These calculated values have been blurred a little, so none is exact.

Approximate PBE0 puts the pair binding energy for Nb_Hf^{+} + Y_Hf^{0} -> (Nb_Hf-Y_Hf)^{+} (positive if bound) for a Nb-on-Hf substitution next to an Y-on-Hf substitution (Nb_Hf–Y_Hf) in monoclinic HfO2 (P2_1/c) at 0.08 eV.
Evaluating the pair binding energy for neutral defects (positive if bound) for an Al-on-Ga substitution next to an O self-interstitial (Al_Ga–O_i) in β-Ga2O3 with approximate hybrid DFT (HSE06) gives about 0.25 eV.
Approximate DFT (r2SCAN) predicts the Em (3D, upper bound) for In diffusing interstitially in zircon-type ZrSiO4 (q = +3) to be about 1.73 eV.
Entry for Ti3Ca/amorphous SiO2 (remark: a learned potential made the glass): approximate DFT (r2SCAN) W_sep (unrelaxed) = 2.5 J m⁻².
